Neural-network predictions (not simulated directly).

rock-salt PuP by ML-r2SCAN+rVV10 → interband ε2 (1 eV) 13
Mn2P [Fm-3m, No. 225] by ML-DFT (r2SCAN) → interband ε2 (1 eV) 25
Ni2GaGe [Pmm2] by ML-DFT (r2SCAN) → interband ε2 (1 eV) 26
Os2FeSb [Imm2] by ML-DFT (r2SCAN) → interband ε2 (1 eV) 28
LaNi3In6 [Pmmn, No. 59] by ML-DFT (r2SCAN) → interband ε2 (1 eV) 32
Sc3FeP4 [Cmmm, No. 65] by ML-DFT (r2SCAN) → interband ε2 (1 eV) 20
Ir4AuIn [Pm-3m, No. 221] by ML-DFT (r2SCAN) → interband ε2 (1 eV) 65
La3ZnN [Pm-3m, No. 221] by ML-r2SCAN+rVV10 → interband ε2 (1 eV) 26
Mg2CoRuGe2 [Ibam, No. 72] by ML-DFT (r2SCAN) → interband ε2 (1 eV) 22
In7Ga5 [C2/m, No. 12] by ML-DFT (r2SCAN) → interband ε2 (1 eV) 92
Zr3NbPd [C2/m, No. 12] by ML-DFT (r2SCAN) → interband ε2 (1 eV) 52
Al4Ca3Se2 [C2/m, No. 12] by ML-DFT (r2SCAN) → interband ε2 (1 eV) 11
VMnIr2 [P3m1, No. 156] by ML-DFT (r2SCAN) → interband ε2 (1 eV) 44
TaRhAlGe [F-43m, No. 216] by ML-DFT (r2SCAN) → interband ε2 (1 eV) 19
CaMg4Zn2 [R-3m, No. 166] by ML-DFT (r2SCAN) → interband ε2 (1 eV) 35
SiAg4SbPd10 [P-43n] by ML-DFT (r2SCAN) → interband ε2 (1 eV) 39